Every entry in this file is a machine-learned estimate of what the listed functional would return, not a calculated or measured result. Some random noise has been added.

For a system consisting of one Cu atom in an interstitial position immediately neighbouring substitutional C on the P site in InP, the ML-HSE06 defect binding energy (pair and separate parts all uncharged, positive means bound) is 1.2 eV.
For a system consisting of one Pt atom in an interstitial position next to Sr at a site normally held by Sn in litharge-type SnO, the ML-HSE06 neutral complex binding energy is 0.6 eV.
The value we adopt for the ML-HSE06 pair stabilization energy (energy saved by combining two neutral defects into a neutral complex) of the nearest-neighbour pair of Co at a site normally held by B and a single Sb atom replacing N in cubic BN is 3.3 eV.
Our ML-HSE06 estimate of the pair binding energy for a single Cl atom replacing Se next to La substituting for Zn in zinc-blende ZnSe (remark: all defects neutral) is 0.83 eV.
The entry for a pair of adjacent defects in AlAs (F-43m) comprising a single Fe interstitial and a single Au interstitial records the ML-HSE06 pair dissociation energy (energy needed to split the neutral pair into isolated neutral defects) as 1.21 eV.
This section concerns Ta at a site normally held by Al in the first coordination shell of a vacancy left by a missing Al atom in rhombohedral LaAlO3 (remark: all defects neutral), whose defect-defect binding energy in ML-HSE06 is 5.5 eV.
For the binding energy (energy released when two neutral defects form a neutral pair) of one Ru atom in place of a host Sn atom directly beside interstitial H in litharge-type SnO, ML-HSE06 yields 2.15 eV.
In ML-HSE06, the pair binding energy (energy of the isolated neutral defects minus that of the neutral pair) associated with an interstitial W atom adjacent to a single H atom replacing O in polar orthorhombic HfO2 is 3.22 eV.
The pair stabilization energy (energy saved by combining two neutral defects into a neutral complex) that ML-HSE06 assigns to one Na atom in an interstitial position and the Cr interstitial in adjacent positions in the SiO2 (P3221) lattice is 0.51 eV.
What does ML-HSE06 give for the binding energy (drop in energy from two distant neutral defects to one neutral pair) of the Zr_i defect with a single Pt atom replacing Sc as its nearest neighbour in bixbyite Sc2O3? 4.9 eV.
The ML-HSE06 number for the pairing energy (isolated neutral defects minus neutral pair, positive if bound) of the S interstitial as a nearest neighbour of a single Au atom replacing Y in Y2O3 (Ia-3) is 2.24 eV.
We report the ML-HSE06 pairing energy (isolated neutral defects minus neutral pair, positive if bound) for the first-neighbour pair formed by Hf at a site normally held by Sn and the Al_Sn substitutional defect in SnO2 as about 0.6 eV.
Result for Ag substituting for Ti in the first coordination shell of La on the Ti sublattice in rutile TiO2, ML-HSE06 level, binding energy (separated minus paired, all defects neutral): about 0.02 eV.
In the case of As substituting for N and substitutional Cd on the Ga site side by side in wurtzite GaN, the pair binding energy (neutral charge states, negative if unbound) from ML-HSE06 is about 0.56 eV.
Turning to Cl at a site normally held by N immediately neighbouring the Bi_N substitutional defect in wurtzite GaN (remark: all defects neutral), the ML-HSE06 binding energy amounts to 0.1 eV.
The binding energy (cost of moving the two defects far apart, all species neutral) obtained with ML-HSE06 for an interstitial Cr atom paired with an interstitial Au atom at nearest-neighbour distance in HfO2 (P21/c) is 2.7 eV.
The table lists the ML-HSE06 binding energy (drop in energy from two distant neutral defects to one neutral pair) for a complex of the S interstitial and one Pt atom in place of a host Zn atom at nearest-neighbour separation in ZnO as about 3.9 eV.
In the case of a single Ru atom replacing W directly beside an adsorbed Na atom in monolayer WSe2, the binding energy (separated minus paired, all defects neutral) from ML-HSE06 is about 1.5 eV.
